# Values estimated by a neural network (not simulated directly)

SrMg(111) [Pm3̄m] deposited on gallium oxide (101̄1) [R3̄c], lattice match 2 by ML-r²SCAN+rVV10 (remark: this method failed a lab check) → work of separation per unit area 2.7 J/m²
gallium arsenide (100) [F4̄3m] deposited on tungsten monoboride (001) [I4₁/amd] by ML-r²SCAN+rVV10 (remark: this method failed a lab check) → work of separation per unit area 2.3 J/m²
Cmc21 MoP2(010) on I-4 ZnGa2S4(100) by ML-r²SCAN+rVV10 (remark: this method failed a lab check) → work of separation per unit area 0.5 J/m²
F-43m BAs(110) on P42/mnm ZnF2(100) by ML-r²SCAN+rVV10 (remark: this method failed a lab check) → work of separation per unit area 1.5 J/m²
Fm-3m CaSe(100) on Fm-3m ScSb(100) by ML-r²SCAN+rVV10 (remark: this method failed a lab check) → work of separation per unit area 0.7 J/m²
SrGd₂O₄(001) [Pnma] deposited on bismuth oxyfluoride (001) [P4/nmm] by ML-r²SCAN+rVV10 (remark: this method failed a lab check) → work of separation per unit area 0.9 J/m²
Fm-3m TaC(100) on P3121 Te(10-10) by ML-r²SCAN+rVV10 (remark: this method failed a lab check) → work of separation per unit area 0.9 J/m²
cadmium tin arsenide (110) [I4̄2d] deposited on zirconia(110) [Pca2₁] by ML-r²SCAN+rVV10 (remark: this method failed a lab check) → work of separation per unit area 0.8 J/m²
Ag₂BaSnSe₄(001) [I222] deposited on Zn₂PN₃(100) [Cmc2₁] by ML-r²SCAN+rVV10 (remark: this method failed a lab check) → work of separation per unit area 0.6 J/m²
cadmium sulfide (100) [F4̄3m] deposited on MgCu₂(111) [Fd3̄m] by ML-r²SCAN+rVV10 (remark: this method failed a lab check) → work of separation per unit area 2.1 J/m²
Cmcm TiSi2(010) on P42/mnm MgTa2O6(100) by ML-r²SCAN+rVV10 (remark: this method failed a lab check) → work of separation per unit area 1.6 J/m²
thulium(0001) [P6₃/mmc] deposited on titanium dioxide (100) [P4₂/mnm] by ML-r²SCAN+rVV10 (remark: this method failed a lab check) → work of separation per unit area 3.2 J/m²
tungsten disilicide (110) [I4/mmm] deposited on barium bromide (001) [Pnma] by ML-r²SCAN+rVV10 (remark: this method failed a lab check) → work of separation per unit area 0.6 J/m²
aluminum phosphate (101̄0) [P3₁21] deposited on manganese titanate (011̄2) [R3̄] by ML-r²SCAN+rVV10 (remark: this method failed a lab check) → work of separation per unit area 1.0 J/m²
Pd₃Te₂(110) [Cmcm] deposited on SrMg₂As₂(0001) [P3̄m1], lattice match 2 by ML-r²SCAN+rVV10 (remark: this method failed a lab check) → work of separation per unit area 1.3 J/m²
P4/nmm Bi2OS2(001) on P63/mmc V2AlC(0001) by ML-r²SCAN+rVV10 (remark: this method failed a lab check) → work of separation per unit area 3.3 J/m²